| formula | space group | system | functional | remark | result |
|---|---|---|---|---|---|
| MnGe2NbO8 | Cmmm | - | ML-DFT-HSE06 | - | high-frequency dielectric constant ε_∞ 4.8 |
| SrZrN2 | R-3m | strontium vacancy defect, at the allowed chemical potentials that minimize its formation energy | ML-r2SCAN with HSE06 band edges | further charges may be stable | formation energy with the Fermi level at midgap 2.5 eV |
| In2GaN3 | Cmc21 | Ga and In on each other's sites, charge: 0 | ML-DFT-r2SCAN | - | E_f (close antisite pair) 0.2 eV |
| Zr15TiV3Rh12 | P4/mmm | - | ML-DFT-r2SCAN | - | ΔE_f -0.7 eV per atom |
| UCCl | C2/m | - | ML-DFT-HSE06 | - | predicted energy gap 0.0 eV |
| monolayer MoTe2 on MoSi2(110) | - | - | ML-r2SCAN+rVV10 | - | work of separation without relaxation 0.9 J/m^2 |
| Mg3GaBi6Pd2 | P4/nmm | - | ML-DFT-r2SCAN | - | ΔE_f -0.2 eV per atom |
| La2CdS4 | I-42d | (110) surface | ML-DFT-r2SCAN | - | ionization potential 5.9 eV |
| a-Nb0.3Ta0.26Ge0.25Ti0.19O2.28 | - | - | ML-r2SCAN+rVV10 | a learned potential made the glass | density (d) 5.0 g/cm3 |
| Cu0.76Nb0.07Si0.17 metallic glass | - | - | ML-DFT-r2SCAN | a learned potential made the glass | ΔE_f 0.0 eV per atom |
| BiAuCdGeTe4 | I-4 | T = 300 K | ML-r2SCAN+rVV10 | - | isotopically pure lattice thermal conductivity 0.3 W/m·K |
| Cu2HgSiTe4(110) [I-42m]/MoO3(100) [Pnma] stack | - | - | ML-r2SCAN+rVV10 | this method failed a lab check | W_sep 0.4 J/m^2 |